A fitted model's guesses for known or invented materials (not simulated directly):

ML-r2SCAN predicts that the (112) surface of SmAsO3 in P21/m has a surface energy γ of 0.61 J/m2.
ML-PBEsol gives a (10-11) slab of Ga6RbGe in R-3m a surface energy γ of 0.64 J/m2.
ML-r2SCAN+rVV10 predicts that a (011) slab of ZrNd3Se2I7 in P2_1/m has a surface energy γ of 0.23 J/m2.
ML-r2SCAN gives a (113) slab of RuNbZr2 in P4/mmm a surface energy γ of 2.12 J/m2.
ML-r2SCAN gives a (110) slab of Sn4Au4Zr3 in I-42m a surface energy γ of 1.40 J/m2.
ML-r2SCAN predicts that a (110) slab of TaK5O5 in C2/m has a surface energy γ of 0.34 J/m2.
ML-r2SCAN gives the (2-1-13) surface of Sr6Nb7Br14 in R-3 a surface energy γ of 0.26 J/m2.
ML-r2SCAN+rVV10 predicts that a (001) slab of AuBaSb3 in P2_1/m has a surface energy γ of 0.54 J/m2.
ML-r2SCAN gives the (312) surface of Pr2ZrAl2Bi2O11 in P1 a surface energy γ of 1.23 J/m2.
ML-r2SCAN+rVV10 predicts that a (131) slab of Y4SbS2 in Cmcm has a surface energy γ of 1.08 J/m2.
ML-r2SCAN gives a (301) slab of Pt8Nb in I4/mmm a surface energy γ of 1.85 J/m2.
ML-r2SCAN predicts that a (021) slab of MgSr3Se4 in Cmmm has a surface energy γ of 0.38 J/m2.
ML-r2SCAN predicts that a (011) slab of D0a Ni3Mo has a surface energy γ of 2.74 J/m2.
ML-LDA gives a (001) slab of Co3GdP2 in Pmmn a surface energy γ of 1.95 J/m2.
ML-r2SCAN gives a (001) slab of ν-samarium orthoborate a surface energy γ of 0.78 J/m2.
ML-r2SCAN+rVV10 gives a (0001) slab of TaLi3SeS3 in R3m a surface energy γ of 0.26 J/m2.